A fitted model's guesses for known or invented materials.

When melt-quenched amorphous 32.9Al2O3–47.6MgO–12.6SiO2–7Y2O3 (mol%) is calculated with ML-r2SCAN meta-GGA (remark: a learned potential made the glass), the DC dielectric constant is 9.5.
When amorphous Pt73La15Al12 oxide is calculated with ML-r2SCAN meta-GGA (remark: a learned potential made the glass), the DC dielectric constant is 14.3.
We ran ML-r2SCAN meta-GGA on amorphous Zr73Hf27 oxynitride with 78% N (remark: a learned potential made the glass) and found that its DC dielectric constant is 29.6.
When melt-quenched amorphous Al0.9Zr0.1O1.127N0.282 is calculated with ML-r2SCAN meta-GGA (remark: a learned potential made the glass), the DC dielectric constant is 10.4.
We ran ML-r2SCAN meta-GGA on amorphous In44Ge40Si16 oxide (remark: a learned potential made the glass) and found that its DC dielectric constant is 10.4.
When melt-quenched amorphous 53.5In2O3–21.9Ga2O3–24.6MgO (mol%) is calculated with ML-r2SCAN meta-GGA (remark: a learned potential made the glass), the DC dielectric constant is 14.4.
We ran ML-r2SCAN meta-GGA on melt-quenched amorphous 64Al2O3–23Ta2O5–13P2O5 (mol%) (remark: a learned potential made the glass) and found that its DC dielectric constant is 9.1.
We ran ML-r2SCAN meta-GGA on melt-quenched amorphous 66ZnO–34HfO2 (mol%) (remark: a learned potential made the glass) and found that its DC dielectric constant is 15.9.
We ran ML-r2SCAN meta-GGA on melt-quenched amorphous Ge43Sb19Te26S12 (remark: a learned potential made the glass) and found that its DC dielectric constant is 30.5.
We ran ML-r2SCAN meta-GGA on amorphous In51Sn25Al15Nb9 oxide (remark: a learned potential made the glass) and found that its DC dielectric constant is 15.5.
We ran ML-r2SCAN meta-GGA on melt-quenched amorphous 35.1Ga2O3–58.1GeO2–6.8SiO2 (mol%) (remark: a learned potential made the glass) and found that its DC dielectric constant is 9.0.
When melt-quenched amorphous 78.7TeO2–12.4Al2O3–9ZrO2 (mol%) is calculated with ML-r2SCAN meta-GGA (remark: a learned potential made the glass), the DC dielectric constant is 16.4.
We ran ML-r2SCAN meta-GGA on amorphous Al46Ta35S19 oxide (remark: a learned potential made the glass) and found that its DC dielectric constant is 9.2.
When amorphous Si51Al27Ge16Ca6 oxynitride with 18% N is calculated with ML-r2SCAN meta-GGA (remark: a learned potential made the glass), the DC dielectric constant is 6.75.
When amorphous Sn57Sb24Ga19 oxide is calculated with ML-r2SCAN meta-GGA (remark: a learned potential made the glass), the DC dielectric constant is 14.0.
When amorphous Sn67Si17Ga16 oxide is calculated with ML-r2SCAN meta-GGA (remark: a learned potential made the glass), the DC dielectric constant is 12.3.
When melt-quenched amorphous 57.5Ga2O3–31.5TiO2–11SiO2 (mol%) is calculated with ML-r2SCAN meta-GGA (remark: a learned potential made the glass), the DC dielectric constant is 12.6.
When melt-quenched amorphous TiO1.505N0.33 is calculated with ML-r2SCAN meta-GGA (remark: a learned potential made the glass), the DC dielectric constant is 34.8.
When amorphous Ge41Bi20Se28S11 is calculated with ML-r2SCAN meta-GGA (remark: a learned potential made the glass), the DC dielectric constant is 25.9.
We ran ML-r2SCAN meta-GGA on melt-quenched amorphous 68.8SiO2–23.7TiO2–7.5B2O3 (mol%) (remark: a learned potential made the glass) and found that its DC dielectric constant is 5.28.
We ran ML-r2SCAN meta-GGA on melt-quenched amorphous Zr0.95Ga0.05O1.747N0.152 (remark: a learned potential made the glass) and found that its DC dielectric constant is 24.5.
We ran ML-r2SCAN meta-GGA on melt-quenched amorphous 77.7HfO2–14.3Al2O3–8TiO2 (mol%) (remark: a learned potential made the glass) and found that its DC dielectric constant is 17.2.
When amorphous Sn23Sb12P65 is calculated with ML-r2SCAN meta-GGA (remark: a learned potential made the glass), the DC dielectric constant is 24.5.
When amorphous La59Y27Al14 oxide is calculated with ML-r2SCAN meta-GGA (remark: a learned potential made the glass), the DC dielectric constant is 22.2.